Machine-learning estimates, not calculations

compound; method; remark; work of separation W_sep [J m-2]
Cu(111)/RuGa2(111); ML-estimated r2SCAN+rVV10; this method failed a lab check: work of separation; 2.82